Estimated by a model fitted to DFT

crystal & theory & work of separation [J/m²] \\
\hline
P6222 NbGe2(10-10) on I41md NbP(001) & ML-r²SCAN+rVV10 & 3.92 \\